Estimated by a model fitted to DFT

{"compound": "Pt₂Si₃ (0001) [P6₃/mmc] on a CuS₂ (110) [Pa3̄] substrate", "method": "surrogate r²SCAN+rVV10", "interfacial work of separation [J m-2]": 1.39}